A fitted model's guesses

triclinic Pt2Os6Au3 [P-1] by ML-r2SCAN -> states at Fermi level 0.64 per eV per atom
rhombohedral Hf6MoTe8 [R-3] by ML-r2SCAN -> states at Fermi level 0.420 per eV per atom
tetragonal Ag3Mg [I4/mmm] by ML-r2SCAN -> states at Fermi level 0.267 per eV per atom
hexagonal AgPdBa2 [P6_3/mmc] by ML-vdW-DF3-opt2 -> states at Fermi level 0.71 per eV per atom
BaAcAg4 [C2/m] by ML-r2SCAN -> states at Fermi level 0.62 per eV per atom
rhombohedral In2NiS5 [R-3m] by ML-r²SCAN+rVV10 -> states at Fermi level 0.137 per eV per atom
La6Sc3Po2 [R-3m] by ML-r2SCAN -> states at Fermi level 0.94 per eV per atom
PtAg [P-6m2] by ML-r2SCAN -> states at Fermi level 0.390 per eV per atom